These calculated values have been blurred a little, so none is exact

cubic Y2O3 [Ia-3], Ca on Y's site next to F on O's site
functional: approximate HSE
binding energy E_b for Fermi energy at mid-gap (positive means attraction): 0.53 eV

rutile germanium(IV) oxide, germanium monovacancy (V_Ge)
functional: approximate HSE
remark: v_Ge(-4) may not be converged; v_Ge can rearrange into a lower defect
E_c − ε(-3/-4): 1.69 eV

InGaZnO4 [P2/m], Sn on Ga's site next to Zn on Ga's site, an ordered alloy
functional: approximate HSE
binding energy E_b for Sn_Ga⁺¹ + Zn_Ga⁰ → (Sn_Ga-Zn_Ga)⁺¹ (positive means attraction): 0.16 eV

diamond cubic elemental silicon [#227], indium–hydrogen defect pair (In_Si–Hᵢ)
functional: approximate HSE
binding energy E_b for Fermi energy at the valence band edge (positive means attraction): 0.77 eV

α-quartz silicon(IV) oxide [#154], fluorine–hydrogen defect pair (Fᵢ–Hᵢ)
functional: approximate HSE
ε(+1/0) − E_v: -0.04 eV

hcp elemental ruthenium [#194], ruthenium-vacancy-assisted migration of ruthenium-site germanium
functional: approximate r²SCAN
energy barrier for three-dimensional migration: 1.78 eV

wurtzite GaN [P63mc], Li on Ga's site next to Zn on Ga's site
functional: approximate HSE
binding energy E_b for Li_Ga⁻¹ + Zn_Ga⁻¹ → (Li_Ga-Zn_Ga)⁻² (positive means attraction): -0.62 eV

4H-SiC [P63mc], Si on C's site next to vanadium (V, which isn't a vacancy) on Si's site
functional: approximate HSE
ε(+2/+1) − E_v: 0.79 eV